Rough figures, taken from calculations and perturbed at random.

As for the Ba-vacancy pair (Ba_Hf–Vac_O) in monoclinic HfO2 (remark: the host may rearrange around Ba_Hf(0)), the E_bind (isolated defects minus complex) for neutral pair from neutral constituents with approximate HSE06 comes out at 7.2 eV.
Based on approximate HSE06, the E_bind (isolated defects minus complex) for neutral pair from neutral constituents for the Pt-Sb pair (Pt_Si–Sb_Si) in diamond cubic Si (Fd-3m) is estimated at about 0.6 eV.
We consider the Ge-Mg pair (Ge_Ga–Mg_Ga) in wurtzite GaN, for which the approximate HSE06 E_bind (isolated defects minus complex) for neutral pair from neutral constituents is about 3.59 eV.
For Zn on Ga's site next to a vacancy of O in InGaZnO4 (P2/m, an ordered alloy), we find the approximate HSE06 E_bind (isolated defects minus complex) for neutral pair from neutral constituents to be 1.86 eV.
In approximate HSE06, the E_bind (isolated defects minus complex) for neutral pair from neutral constituents associated with the Al-F pair (Al_Si–F_O) in alpha-quartz O2Si (P3221) (remark: the host may rearrange around F_O(0)) is about 6.0 eV.
